According to an ML model of a dielectric-dependent hybrid + spin-orbit coupling, Sr0.5Pb0.5SnO3/KTa0.5Nb0.5O3 on PrScO3(001) (remark: this method failed a lab check) has a barrier height for holes going from Sr₀.₅Pb₀.₅SnO₃ to KTa₀.₅Nb₀.₅O₃ of 0.43 eV.
At the ML-r²SCAN level, ZrSi₂O₆ [C2/c] (T = 300 K) shows an isotopically pure lattice thermal conductivity of 8.8 W/(m·K).
At the ML-r²SCAN level, the (311) surface of In2Tc2O7 [Fd-3m] shows an ionisation energy of 4.87 eV.
According to ML-r2SCAN with HSE06 band edges, aluminum nitride (101̄0) contacted by ZrW₂ (remark: this method failed a lab check) has an n-type Schottky barrier of 2.63 eV.
At the ML-r2SCAN+rVV10 level, a single Te ↔ Se site swap in ordered GeSe₀.₅Te₀.₅ [Pmc2₁] (charge: 0) shows a swap energy ΔE_swap for two nearby atoms of -0.01 eV.
At the ML-r²SCAN level, Sc₅C₃As [Cmcm] shows a predicted Eg of 0.00 eV.
At the ML-r²SCAN level, Si–Sr–Ti–Al–O glass (18.8 at.% Si, 16.9 at.% Sr, 2 at.% Ti, 1.6 at.% Al and 60.8 at.% O) (remark: a learned potential made the glass) shows a predicted E_gap (incl. tail states) of 3.67 eV.
According to ML-r2SCAN+rVV10, ZrMo₂O₇ [Pnna] (remark: without LO-TO splitting) has a highest-frequency Γ mode without LO–TO splitting of 873 cm^-1.
At the ML-r²SCAN level, the (20-3) surface of Au13Al5 [Pm] shows a surface energy γ of 0.92 J/m^2.
According to ML-r2SCAN+rVV10, Mg₉Ag₄Sn₃Se₁₂S₄ [P4/mmm] has a plasma frequency of 2.24 eV.
At the ML-r2SCAN+rVV10 level, the (112) surface of As₇Te [C2/m] shows a surface energy γ of 0.26 J/m^2.
According to ML-r2SCAN+rVV10, SiSbTeSe glass (atomic ratio Si:Sb:Te:Se = 18:34:39:9) (remark: a learned potential made the glass) has an E-modulus of 21.3 GPa.